These calculated values have been blurred a little, so none is exact.

For Li in W at 700 K, the solute segregation energy at the strongest trapping site expected from approximate DFT (r2SCAN) is -1.13 eV.
We consider C-doped Cu at 700 K, for which the approximate DFT (r2SCAN) solute segregation energy at the strongest trapping site is -0.84 eV.
Approximate DFT (r2SCAN) | Li in Ti at 550 K | solute segregation energy at the strongest trapping site | about -0.2 eV
Within the approximate DFT (r2SCAN) approximation, the solute segregation energy at the strongest trapping site for K-doped Ni at 750 K takes the value -2.1 eV.
In this work, the solute segregation energy at the strongest trapping site for La-doped Co at 650 K at the approximate DFT (r2SCAN) level is -3.0 eV.
With approximate DFT (r2SCAN), the solute segregation energy at the strongest trapping site for Te in Co at 800 K is about -0.97 eV.
For the solute segregation energy at the strongest trapping site for Te-doped Ta at 600 K, the approximate DFT (r2SCAN) value is -0.88 eV.
In the case of Mg-doped Ir at 850 K, the solute segregation energy at the strongest trapping site from approximate DFT (r2SCAN) is about -0.40 eV.
In the case of Sn-doped Cu at 650 K, the solute segregation energy at the strongest trapping site from approximate DFT (r2SCAN) is -1.24 eV.
Evaluating the solute segregation energy at the strongest trapping site for Mg-doped Ti at 900 K with approximate DFT (r2SCAN) gives about -0.29 eV.
Using approximate DFT (r2SCAN), we find that the solute segregation energy at the strongest trapping site for P-doped Co at 400 K is about -1.4 eV.
